Estimates, from a fitted model

# ML-estimated Vickers hardness [gigapascals]; ML-estimated bulk modulus [GPa]; ML-estimated Debye temperature Θ_D [K]; ML-estimated formation enthalpy [eV atom⁻¹]
Li$_{6}$TaTi is 0.75, 25.2, 269, 0.09
FeCoCuNi is 1.85, 159, 390, -0.03
Sn$_{0.99}$Pb$_{0.01}$O is 2.71, 33.7, 310, -1.47
Zn$_{2}$Se is 1.27, 49.4, 234, -0.47
PrSi$_{4}$ is 6.8, 89, 414, -0.35
C$_{0.98}$B$_{0.02}$ is 84, 388, 1903, -0.01
CsGaCu$_{2}$Se$_{4}$ (#82) is 1.85, 32.8, 198, -0.67
InS2 is 2.64, 52, 248, -0.58
Al$_{2}$NiS is 4.90, 104, 454, -0.68
Cu2SiSeS2 is 3.84, 85, 313, -0.50
Li$_{3}$NiC$_{4}$ (#71) is 4.45, 53, 489, -0.02
Pt$_{0.78}$Rh$_{0.22}$ is 0.81, 263, 265, 0.02
CeCu2Si0.3Ge1.7 is 4.44, 99, 320, -0.56
Sn$_{0.93}$Al$_{0.07}$O$_{2}$ is 12.2, 214, 551, -2.04
H$_{5}$KO$_{3}$ is 1.08, 22.0, 363, -1.25
BaPrCuSe$_{3}$ is 2.19, 47.3, 218, -1.79
Na$_{3}$Cl is 0.279, 12.8, 219, -0.94